Output of a DFT surrogate for real and hypothetical materials (not simulated directly):

ML-DFT (r2SCAN) gives an orthorhombic ScPd2(110) slab (No. 63) a work function of 3.99 eV.

ML-r2SCAN+U gives the V_Sr^{0} defect in orthorhombic SrFe3O7 (No. 62) (Sr-rich chemical potentials) a formation energy of 9.57 eV.

ML-DFT (r2SCAN) gives a monoclinic LiYW2O8(100) slab (No. 13) (from the bulk band edges) an ionization energy of 7.38 eV.

ML-evGW0 predicts that AgMg2GaS4 (I-42m) has a predicted band gap of 3.96 eV.

ML-DFT (r2SCAN) gives amorphous W84Se16 oxide (remark: a learned potential made the glass) a static dielectric constant of 12.4.

ML-r2SCAN+rVV10 gives amorphous Zr59Hf24Nb17 oxide (remark: a learned potential made the glass) a formation energy of -3.53 eV/atom.

ML-r2SCAN+rVV10 predicts that the (100) surface of ThO(SiO3) (Pmma) has an ionization energy of 6.87 eV.

ML-r2SCAN+rVV10 gives Sc0.26As0.39Se0.35 glass (remark: a learned potential made the glass) a formation energy of -0.84 eV/atom.

ML-r2SCAN with HSE06 band edges predicts that the Ni3Sn4/Si(001) contact, with Al segregation (remark: this method failed a lab check) has an electron barrier of 0.60 eV.

ML-DFT (r2SCAN) gives rhombohedral SbAlO3 (No. 161) a mean linear thermal expansion at 300 K of 6.8 ppm/K.

ML-r2SCAN+rVV10 gives silicon yttrium calcium oxynitride glass (Y/(Si+Y+Ca) = 0.16, Ca/(Si+Y+Ca) = 0.16, N/(N+O) = 0.43) (remark: a learned potential made the glass) a formation energy of -2.35 eV/atom.

ML-DFT (r2SCAN) predicts that Ge3P2N5 (P2/c) has a bulk modulus of 70 GPa.

ML-DFT (r2SCAN) gives tetragonal Sr2Au5Zn2 (No. 123) a formation energy of -0.50 eV/atom.

ML-DFT (r2SCAN) gives tetragonal V8IrRh8O29 (No. 115) a predicted band gap of 0.00 eV.

ML-r2SCAN+rVV10, quasi-harmonic to first order gives triclinic Ru5Se7 (No. 2) a mean linear thermal expansion at 300 K by r2SCAN of 8.6 10⁻⁶/K.

ML-DFT (r2SCAN) gives the V_Zn^{0} defect in tetragonal Mg2Pt3ZnSi4 (No. 115) (Zn-rich chemical potentials) a formation energy of 0.66 eV.

ML-DFT (r2SCAN) predicts that rhombohedral KHf2Tl3O6 (No. 155) (300 K) has an isotopically pure lattice thermal conductivity of 1.39 W/(m K).

ML-r2SCAN+rVV10 with HSE06 band edges predicts that the Fm-3m Pd(111)/Pmc21 AlGaN2(100) [wurtzite (11-20)] interface (remark: this method failed a lab check) has an electron barrier of 2.34 eV.

ML-hybrid DFT (HSE06) gives Mg3Al14O24 (P-3m1) a predicted band gap of 6.53 eV.

ML-DFT (r2SCAN) predicts that a tetragonal Sc3HfO(103) slab (No. 123) has a surface energy of 1.44 J/m2.

ML-r2SCAN+rVV10 with HSE06 band edges predicts that Re(0001)/MgWO4(−111) has an electron barrier of 0.94 eV.

ML-r2SCAN+rVV10 with HSE06 band edges predicts that Im-3m Nb(110) on I4/mmm Bi2O2Se(112) (remark: this method failed a lab check) has an electron barrier of -0.63 eV.

ML-HSE06 + SOC gives the GeSn (Sn fraction 0.09375)/AlGaAs (Al fraction 0.4375) heterojunction (substrate: Ge(110)) (remark: this method failed a lab check) an electron barrier from the first layer into the second of 0.47 eV.

ML-DFT (r2SCAN) gives rhombohedral Ti2Mo2NbC5 (No. 160) a bulk modulus of 312 GPa.

ML-DFT (r2SCAN) predicts that amorphous Si63La37 oxide (remark: a learned potential made the glass) has a static dielectric constant of 10.9.

ML-r2SCAN+rVV10 with HSE06 band edges predicts that the As_Te defect in orthorhombic HgCd2Te3 (No. 36) (at the allowed chemical potentials that minimize its formation energy) (remark: further charges may be stable) has a formation energy with Fermi level in mid gap of 0.66 eV.

ML-r2SCAN with HSE06 band edges predicts that the AuCu3/InAlAs2(110) contact (remark: this method failed a lab check) has an electron barrier of 0.63 eV.

ML-r2SCANh predicts that hexagonal B9Sb2RuO18 (No. 189) (remark: without LO-TO splitting) has a highest zone-center phonon frequency of 1587 cm-1.

ML-DFT (r2SCAN) gives orthorhombic MgAgO (No. 64) a plasma frequency of 4.34 eV.

ML-DFT (r2SCAN) predicts that a trigonal Y3Mg2Tl(0001) slab (No. 164) has a work function of 3.14 eV.

ML-DFT (r2SCAN) gives the (110) surface of Sr2Ca3Zn15O20 (P1) a surface energy of 0.98 J/m2.

ML-r2SCAN+rVV10 predicts that Rb2MgBr3Cl (Immm) has a hole mass of 2.33 m_e.